Estimated by a model fitted to DFT

estimated r2SCAN+rVV10 gives ZrRh3(111) (Pm-3m) covered by gold(100) (Fm-3m) a work of separation W_sep of 3.4 J/m².
estimated r2SCAN+rVV10 predicts that titanium trialuminide (101) (I4/mmm) covered by tungsten disilicide (110) (I4/mmm) has a work of separation W_sep of 3.7 J/m².
estimated r2SCAN+rVV10 predicts that MgPd(100) (Pm-3m) covered by scandium diboride (0001) (P6/mmm) has a work of separation W_sep of 3.9 J/m².
estimated r2SCAN+rVV10 gives calcium sulfide (100) (Fm-3m) covered by Co2MnSi(110) (Fm-3m) (remark: this method failed a lab check: work of separation) a work of separation W_sep of 0.8 J/m².
estimated r2SCAN+rVV10 predicts that copper niobium selenide (100) (P-43m) covered by LaPt2(110) (Fd-3m) (remark: this method failed a lab check: work of separation) has a work of separation W_sep of 1.7 J/m².
estimated r2SCAN+rVV10 gives molybdenum(110) (Im-3m) covered by Sc5Ge3(10-11) (P6_3/mcm) a work of separation W_sep of 3.2 J/m².
estimated r2SCAN+rVV10 gives Pm-3m HoTl(110) on I41/amd WB(001) a work of separation W_sep of 2.9 J/m².
estimated r2SCAN+rVV10 predicts that the interface between iron(110) and β-NaFeO2-structured lithium gallate (010) (remark: this method failed a lab check: a work of adhesion's change between two substrates) has a work of separation W_sep of 2 J/m².
estimated r2SCAN+rVV10 gives lanthanum niobate (22-1) (C2/c) covered by Co2AlSi2(0001) (P-3m1) (remark: this method failed a lab check: work of separation) a work of separation W_sep of 1.4 J/m².
estimated r2SCAN+rVV10 predicts that P-62m TaN(11-20) on P4/mmm CoPt(100) has a work of separation W_sep of 2.9 J/m².
estimated r2SCAN+rVV10 predicts that barium orthovanadate (0001) (R-3m) covered by germanium dioxide (10-10) (P3_121) has a work of separation W_sep of 0.7 J/m².
estimated r2SCAN+rVV10 predicts that dimolybdenum nitride (100) (I4_1/amd) covered by aluminum(100) (Fm-3m) has a work of separation W_sep of 2.9 J/m².